According to ML-r2SCAN meta-GGA, Sm2(SeO3)3 (P21/c) has an incompressibility of 51 GPa.

At the ML-r2SCAN meta-GGA level, Ga2HfZr4 (No. 160) shows an incompressibility of 108 GPa.

At the ML-r2SCAN meta-GGA level, Li2Pd7 (No. 8) shows an incompressibility of 137 GPa.

At the ML-r2SCAN meta-GGA level, AlZr4N2S (No. 160) shows an incompressibility of 161 GPa.

According to ML-r²SCAN+rVV10, Cu4SnO4 (No. 1) has an incompressibility of 73 GPa.

At the ML-r²SCAN+U level, WSO2 (C2/c) shows an incompressibility of 67 GPa.

At the ML-r²SCAN+rVV10 level, ZnSn2HgSb3As7 (No. 156) shows an incompressibility of 47 GPa.

At the ML-r²SCAN+rVV10 level, C6H12CuN2S8 (Fdd2) shows an incompressibility of 14 GPa.

At the ML-r2SCAN meta-GGA level, ZrTiIr2Sb2 (No. 6) shows an incompressibility of 165 GPa.

According to ML-r²SCAN+rVV10, Zn3Ga3Ni2Te24Pd2 (P63mc) has an incompressibility of 37 GPa.

According to ML-r²SCAN+D4, AgTaS2 (No. 194) has an incompressibility of 101 GPa.

At the ML-r2SCAN meta-GGA level, Sc6Ga9Pd2Pt (Pm-3n) shows an incompressibility of 109 GPa.

According to ML-r2SCAN meta-GGA, EuV6 (Pm-3m) has an incompressibility of 94 GPa.

At the ML-r2SCAN meta-GGA level, Pt5Ag (No. 164) shows an incompressibility of 238 GPa.

According to ML-r2SCAN meta-GGA, Co31Si12 (P321) has an incompressibility of 225 GPa.

At the ML-r2SCAN meta-GGA level, CrAsF6 (R-3) shows an incompressibility of 26 GPa.

At the ML-r2SCAN meta-GGA level, LaCuGeO (P4/nmm) shows an incompressibility of 87 GPa.

At the ML-DFT (PBEsol) level, TaPt5Pd2 (No. 160) shows an incompressibility of 264 GPa.

According to ML-r2SCAN meta-GGA, In4S4 (No. 137) has an incompressibility of 28 GPa.

At the ML-r²SCAN+rVV10 level, LaIrIn2 (No. 63) shows an incompressibility of 92 GPa.

At the ML-r2SCAN meta-GGA level, Ni2PdGe (No. 166) shows an incompressibility of 193 GPa.

According to ML-r2SCAN meta-GGA, Ba2Ho2Ti4H3O9 (Cm) has an incompressibility of 139 GPa.

According to ML-r2SCAN meta-GGA, Mo3Zn2N (P4132) has an incompressibility of 251 GPa.

At the ML-r2SCAN meta-GGA level, HfTa6Sn6 (P6/mmm) shows an incompressibility of 146 GPa.

At the ML-r²SCAN+rVV10 level, CsCeHgTe3 (No. 63) shows an incompressibility of 21 GPa.

At the ML-r²SCAN+rVV10 level, Pt5Si2Bi2 (No. 64) shows an incompressibility of 151 GPa.

According to ML-r2SCAN meta-GGA, RhFe3B2 (No. 83) has an incompressibility of 225 GPa.

According to ML-r2SCAN meta-GGA, CaYSc2 (No. 99) has an incompressibility of 36 GPa.

At the ML-r²SCAN+rVV10 level, Ba3Si2Al6O16 (No. 2) shows an incompressibility of 83 GPa.

According to ML-r2SCAN meta-GGA, Ta11Nb36Sn9Ru7 (No. 111) has an incompressibility of 193 GPa.

At the ML-r²SCAN+rVV10 level, Mn2CrSe6 (No. 12) shows an incompressibility of 38 GPa.

According to ML-r2SCAN meta-GGA, Li2UPuN4 (No. 125) has an incompressibility of 126 GPa.